## monoclinic Gd$_{3}$AlBRuO$_{10}$ (C2, monoclinic)
ML-r2SCAN results
bulk modulus B$_{0}$: 179 GPa

## orthorhombic Sr$_{2}$CaP$_{2}$ (Ibam, orthorhombic)
ML-r2SCAN+rVV10 results
bulk modulus B$_{0}$: 43.0 GPa

## cubic Rh$_{2}$NbIn (Fm$\bar{3}$m, cubic)
ML-r2SCAN results
bulk modulus B$_{0}$: 204 GPa

## SrBS2F (P4/nmm)
ML-r2SCAN results
bulk modulus B$_{0}$: 55 GPa

## Ba2Mg3Sn2 (Cmcm)
ML-r2SCAN results
bulk modulus B$_{0}$: 32.5 GPa

## rhombohedral Bi$_{3}$Cd$_{5}$O$_{12}$ (R$\bar{3}$, rhombohedral)
ML-r2SCAN results
bulk modulus B$_{0}$: 124 GPa

## Sc4Cu3Ga (Pmm2)
ML-r2SCAN results
bulk modulus B$_{0}$: 87 GPa

## triclinic AgHg$_{2}$SiF$_{8}$ (P$\bar{1}$, triclinic)
ML-r2SCAN results
bulk modulus B$_{0}$: 38.0 GPa

## Co2GeAs (Pmn21)
ML-r2SCAN results
bulk modulus B$_{0}$: 170 GPa

## ScNiAsO (P4/nmm)
ML-r2SCAN results
bulk modulus B$_{0}$: 108 GPa

## monoclinic NiGe$_{4}$Al$_{5}$ (C2/m, monoclinic)
ML-r2SCAN results
bulk modulus B$_{0}$: 83 GPa

## rhombohedral Ag$_{3}$VSeS$_{3}$ (R3m, rhombohedral)
ML-r2SCAN+rVV10 results
bulk modulus B$_{0}$: 25.8 GPa